Estimated by a model fitted to DFT

ML-estimated r2SCAN+rVV10 predicts that I4/mmm La2O2Te(101) on F-43m GaAs(111)A has a separation work of 0.85 J m-2. ML-estimated r2SCAN+rVV10 gives monoclinic HfTe3(001) deposited on orthorhombic InS(010) (remark: this method failed a lab check: work of separation) a separation work of 0.28 J m-2. ML-estimated r2SCAN+rVV10 predicts that NiAl(110) on MoO2(−101) (tugarinovite structure) (remark: this method has passed no lab check, and failed one on pairs that react) has an ideal work of separation (W_sep) of 1.79 J m-2. ML-estimated r2SCAN+rVV10 predicts that C15 ZrW2(111) deposited on orthorhombic YSi(111) has a separation work of 3.55 J m-2. ML-estimated r2SCAN+rVV10 predicts that tetragonal MgF2(110) deposited on half-Heusler ZrCoBi(110) has a separation work of 0.53 J m-2. ML-estimated r2SCAN+rVV10 predicts that fcc Al(110) deposited on rhombohedral GaF3(10-14) (remark: this method failed a lab check: work of separation) has a separation work of 1.72 J m-2. ML-estimated r2SCAN+rVV10 predicts that Pm-3m TiTc(110) on F-43m SiC(110) (remark: this method failed a lab check: work of separation) has a separation work of 5.41 J m-2. ML-estimated r2SCAN+rVV10 predicts that orthorhombic Cu3Sn(100) deposited on cubic HoTl(111) has a separation work of 2.01 J m-2. ML-estimated r2SCAN+rVV10 gives Pm-3m CoAl(100) on R-3m Cs2O(0001) (remark: this method failed a lab check: work of separation) a separation work of 0.52 J m-2. ML-estimated r2SCAN+rVV10 predicts that rhombohedral ZnPtF6(12-32) deposited on rhombohedral Al2O3(0001) has a separation work of 0.9 J m-2. ML-estimated r2SCAN+rVV10 predicts that Fm-3m InTe(100) on Cmcm Fe3Al2Si4(001) has a separation work of 1.56 J m-2. ML-estimated r2SCAN+rVV10 gives kesterite Cu2ZnSnS4(001) deposited on zinc-blende BeTe(100) a separation work of 1.84 J m-2. ML-estimated r2SCAN+rVV10 gives fcc Au(111) deposited on rhombohedral BaSnF6(11-20) (remark: this method failed a lab check: work of separation) a separation work of 0.37 J m-2. ML-estimated r2SCAN+rVV10 gives P63/mmc Zr(10-11) on P42/mnm SnO2(101) (remark: this method failed a lab check: work of separation) a separation work of 6.61 J m-2. ML-estimated r2SCAN+rVV10 predicts that α-Bi2Ti4O11(20-1) deposited on trigonal Pr2O3(0001) has a separation work of 1.05 J m-2. ML-estimated r2SCAN+rVV10 gives orthorhombic Pd7Se4(010) deposited on trigonal SrSb2O6(10-11) (remark: this method failed a lab check: work of separation) a separation work of 0.93 J m-2. ML-estimated r2SCAN+rVV10 gives an Ag(111) coating on BaSO4(100) (remark: this method failed a lab check: a work of adhesion's change between two substrates) an ideal work of separation (W_sep) of 0.42 J m-2. ML-estimated r2SCAN+rVV10 predicts that a Ce(111) coating on VC(001) (remark: this method has passed no lab check, and failed one on pairs that react) has an ideal work of separation (W_sep) of 2.94 J m-2. ML-estimated r2SCAN+rVV10 predicts that P-3m1 Ag2F(01-11) on P4/mmm CoPt(100) has a separation work of 2.23 J m-2. ML-estimated r2SCAN+rVV10 gives P63/mmc Sr(0001) on Im-3m Mo(110) a separation work of 2.08 J m-2. ML-estimated r2SCAN+rVV10 gives tetragonal InBi(102) deposited on cubic Rb2Se(111) (remark: this method failed a lab check: work of separation) a separation work of 0.44 J m-2. ML-estimated r2SCAN+rVV10 predicts that rhombohedral RbDyS2(0001) deposited on tetragonal Ga2Te5(100) has a separation work of 0.33 J m-2. ML-estimated r2SCAN+rVV10 predicts that rock-salt KI(100) deposited on cubic CsH(100) has a separation work of 0.17 J m-2. ML-estimated r2SCAN+rVV10 predicts that Ru(0001) on NaCl(110) (rock salt structure) (remark: this method failed a lab check: a work of adhesion's change between two substrates) has an ideal work of separation (W_sep) of 0.66 J m-2. ML-estimated r2SCAN+rVV10 predicts that a Re(0001) coating on baddeleyite-type HfO2(−111) (remark: this method failed a lab check: a work of adhesion's change between two substrates) has an ideal work of separation (W_sep) of 1.55 J m-2. ML-estimated r2SCAN+rVV10 predicts that Fdd2 Ag2O3(010) on R-3 MgTiO3(01-12) has a separation work of 1.9 J m-2. ML-estimated r2SCAN+rVV10 gives Fd-3m TiW(110) [bcc (110)] on Fm-3m YH2(111) a separation work of 2.27 J m-2. ML-estimated r2SCAN+rVV10 predicts that P6/mmm ThNi2(10-11) on I41md NbAs(101) has a separation work of 2.95 J m-2. ML-estimated r2SCAN+rVV10 predicts that CsCl-type SmRh(111) deposited on cubic Cs2TeBr6(111) (remark: this method failed a lab check: work of separation) has a separation work of 1.45 J m-2. ML-estimated r2SCAN+rVV10 predicts that rhombohedral InSe(0001) deposited on wurtzite CuI(10-10) has a separation work of 0.29 J m-2. ML-estimated r2SCAN+rVV10 predicts that tetragonal Zr2Si(101) deposited on MAX-phase Ti2AlN(0001) has a separation work of 3.71 J m-2. ML-estimated r2SCAN+rVV10 gives hexagonal MoTe2(0001) deposited on perovskite SrBiO3(011) a separation work of 0.28 J m-2.